Rough figures, taken from calculations and perturbed at random.

Method: approximate DFT-HSE06; property: binding energy of the complex (energy released on pairing) for neutral defects; structure: the complex formed by the H interstitial and a C-for-Ga substitution (H<sub>i</sub>–C<sub>Ga</sub>) in wurtzite gallium nitride (P6<sub>3</sub>mc); value: about 3.78 eV.
[approximate DFT-HSE06] The binding energy of the complex (energy released on pairing) for n-type limit, E<sub>F</sub> = E<sub>c</sub> for the complex formed by a N-for-O substitution and a N-for-O substitution (NO–NO) in rutile germanium dioxide (P4<sub>2</sub>/mnm) is -0.4 eV.
The (0 0 1) in-plane migration barrier that approximate DFT-r2SCAN assigns to Cr migration by the interstitial mechanism in ZnO (P63mc, wurtzite, charge +3, unpaired electrons: 3) is about 1.5 eV.
Approximate DFT-r2SCAN predicts the upper limit of the migration energy for three-dimensional diffusion for vacancy-mediated C diffusion on the O sublattice in monoclinic zirconia (P2<sub>1</sub>/c, net charge 0) to be 2.57 eV.
The metastable (2-/1-) CTL below the CBM obtained with approximate DFT-HSE06 for the complex formed by a Sc-for-Hf substitution and a Sc-for-Hf substitution (ScHf–ScHf) in o-hafnium oxide (Pca2<sub>1</sub>) is 4.92 eV.
For reference, the approximate r2SCAN with HSE06 band edges Φ<sub>Bp</sub> for a CaBi<sub>2</sub> contact on GaN(10-10) (remark: this method failed its lab check) is about 2.16 eV.
For the complex formed by an Y-for-Hf substitution and a C-for-O substitution (YHf–CO) in ordered Hf<sub>0.5</sub>Zr<sub>0.5</sub>O<sub>2</sub> (Pc, an ordered alloy) (remark: the host may rearrange around C_O–Y_Hf(+3)), the (1+/3+) CTL above the VBM expected from approximate DFT-HSE06 is about 2.6 eV.
For the average segregation energy per defect of a (20-21) grain boundary in Ru with S substituted at the small-volume site, approximate LDA (VASP, on a learned potential's structure, mesh ang: 32) yields about -0.99 eV.
This section concerns the complex formed by a F-for-N substitution and a C-for-Ga substitution (FN–CGa) in wurtzite gallium nitride (P6<sub>3</sub>mc), whose metastable (0/1+) CTL above the VBM in approximate DFT-HSE06 is about 2.94 eV.
The short answer is that the approximate DFT-HSE06 energy barrier for three-dimensional migration for vacancy-mediated Se diffusion on the P sublattice in zinc-blende gallium phosphide (F-43m, doubly negative) is 3.15 eV.
